None of the values below was calculated or measured; each is a machine-learned estimate of what the named method would yield. Some random noise has been added.

The ML-estimated HSE06 defect-defect binding energy for N at a site normally held by Si and an extra vanadium atom between lattice sites side by side in SiGe, ordered as zinc blende (the real alloy is random) (remark: all defects neutral) is 2.73 eV.
Checked the ML-estimated r2SCAN+rVV10 film-substrate work of separation (including relaxation, with the impurity remaining on the surface where it is more stable) for the In(101)/Al-ended aluminium diboride-type AlB2(0001) interface with F at 0.86 monolayer coverage (remark: this method has passed no lab check, and failed one on pairs that react) and got about 0.5 J/m².
With the ML-estimated HSE06 functional, the defect binding energy (pair and separate parts all uncharged, positive means bound) for Ga substituting for Si paired with one Zn atom in an interstitial position at nearest-neighbour distance in SiGe (F-43m) works out to 1.9 eV.
Within ML-estimated r2SCAN, the impurity-modified work of separation for NaCl(110) (rock salt structure) coated with RuAl(110), with B at 2.7 atoms per nm² at the boundary (remark: not checked against measurements) comes to 0.4 J/m2.
When the 1NN complex of the S interstitial with an interstitial S atom in SiGe (F-43m) is treated with ML-estimated HSE06, the neutral-pair binding energy is 0.9 eV.
ML-estimated HSE06 puts the pair binding energy for the nearest-neighbour pair of S at an interstitial site and Ge at a site normally held by Hf in HfSiO4 (I41/amd) (remark: all defects neutral) at about 2.6 eV.
